MgCr2HfS6 (R3, #146) by ML-r2SCAN shifted to the HSE06 gap -> refractive index at 589 nm (along c) 3.5